Estimates, from a fitted model

For each compound: ML-estimated incompressibility [GPa]; ML-estimated Debye temperature Θ_D [K]; ML-estimated shear modulus μ [GPa]; ML-estimated total thermal conductivity [W m⁻¹ K⁻¹]
NiPt2S is 166 222 48.6 11.2
Li2CdO2 is 91 480 52 6.0
YAl3Bi4O12 is 105 374 54 1.62
LiEu3Sn9Rh3 is 73 200 30.0 4.99
TiPt2 is 218 309 91 22.8
Ca2LuNbO6 is 150 481 81 2.42
Cr2GeO4 is 133 496 70 3.61
ScTaTiGa is 111 311 51 15.4
Rb4CuGe2O7 is 44.5 265 18.6 1.75
SrNi2Se3 is 50 223 21.8 1.65
CaFe5 is 99 375 52 20.1
HfRb2O3 is 57 259 24.8 1.68
MgSi3Ag8O11 is 94 266 21.1 0.98
trigonal Au0.2Pd0.8Te2 (#164) is 62 204 25.8 14.5
EuSi4 is 78 389 49.2 7.2
Cr2H6Se3O12 is 39.1 379 23.7 2.06
NaLaI4O12 is 37.3 242 19.0 1.02
TmFe2Se4 is 46.8 212 21.8 1.83
RbAlZnF6 is 57 377 32.3 2.25
Ba2V4(WO6)3 is 85 365 47.3 1.89
As2IrO7 is 81 373 43.4 8.7
Sr0.15Fe0.85O is 131 431 51 2.90
CeCr4In12 is 70 218 35.4 8.9
cubic LaGe3 (#221) is 67 282 37.3 21.1